Machine-learned estimates follow: all values approximate what the named method would give, and none is a calculation or measurement. Some random noise has been added.

If ML-HSE is used for a pair made of calcium at the gallium position and tungsten at the gallium position in wurtzite GaN, the resulting binding energy E_b (energy cost of separating the pair) for neutral pair from neutral constituents is about 1.34 eV.
The ML-HSE result for the pairing energy (isolated defects minus complex) for neutral defects of a defect pair of a substitutional Br impurity at the N site and a substitutional Ca impurity at the Al site in 2H-AlN is 4.7 eV.
We report the ML-HSE complex binding energy (neutral pair from neutral constituents, positive if bound) for a Ta-on-Zr substitution next to a vacant O site in baddeleyite (zirconia) as -0.39 eV.
The E_bind (energy released on pairing) for neutral pair from neutral constituents for interstitial Pd paired with interstitial Ta in zinc telluride, according to ML-HSE, is 1.0 eV.
For the binding energy of the complex (neutral defects, positive means attraction) for a vacancy–Pd defect pair (VSi–PdZr) in zircon (ZrSiO4), the ML-HSE value is 2.07 eV.
Note on Se(As)–Mo(i) in zinc-blende BAs: E_b for neutral defects (energy cost of separating the pair) with ML-HSE is 0.7 eV.
The binding energy (neutral defects, energy cost of separating the pair) that ML-HSE assigns to the Sc_Zn–Niᵢ complex in zinc selenide is 1.1 eV.
With the ML-HSE functional, the pairing energy (neutral defects, energy cost of separating the pair) for the H$_{i}$–Ca$_{La}$ pair in rhombohedral AlLaO$_{3}$ (R-3c) works out to about 4.80 eV.
Entry for scandium-site phosphorus next to molybdenum in an interstitial position in cubic Sc$_{2}$O$_{3}$: ML-HSE binding energy (positive if they attract) (between neutral defects) = about 2.1 eV.
